Estimates for ideal, clean interfaces

Ru(0001) on SiO$_{2}$(001) (α-cristobalite type) by ML-r²SCAN+rVV10 (remark: this method failed a lab check: a work of adhesion's change between two substrates) -> work of separation (WoS) 2.11 J m-2
P4/mcc NbTe4(100) on Pm-3n Mo3Si(110) by ML-r²SCAN+rVV10 -> work of interfacial separation 2.64 J m-2